Surrogate-model predictions

ML-r2SCAN+rVV10 predicts that α-Ti₃AlC₂(0001)/hexagonal LaZn₅(0001) has a work of separation of 3.9 J/m².

ML-r2SCAN+rVV10 gives I4/mcm CuAl2(110) on Pm-3m UO3(100) (remark: this method failed a lab check: work of separation) a work of separation of 2 J/m².

ML-r2SCAN+rVV10 gives Pm-3m NbRh3(100) on R3m BaTiO3(11-20) (remark: this method failed a lab check: work of separation) a work of separation of 1.9 J/m².

ML-r2SCAN+rVV10 predicts that tetragonal Y₂BiO₂(103)/α-Al(110) has a work of separation of 1.2 J/m².

ML-r2SCAN+rVV10 predicts that hexagonal BN(0001)/rhombohedral YOF(011̄2) has a work of separation of 0.3 J/m².

ML-r2SCAN+rVV10 gives orthorhombic Sr₃GeO(100)/monoclinic TiS₃(001) a work of separation of 1.4 J/m².

ML-r2SCAN+rVV10 predicts that Pnma Ni2Si(001) on Cmcm TiSi2(021) has a work of separation of 3.6 J/m².

ML-r2SCAN+rVV10 gives tetragonal LaOCl(001)/zinc-blende ZnTe(100) a work of separation of 0.5 J/m².